formula  method  estimated second layer's gap [eV]
GaN/Zn<sub>0.75</sub>Mg<sub>0.25</sub>O, (0001) orientation, at the in-plane lattice constant of GaN  ML-HSE06 + SOC  3.16
Ga<sub>0.25</sub>Al<sub>0.75</sub>Sb/InP, (001) orientation, at the in-plane lattice constant of GaSb  ML-HSE06 + SOC  0.87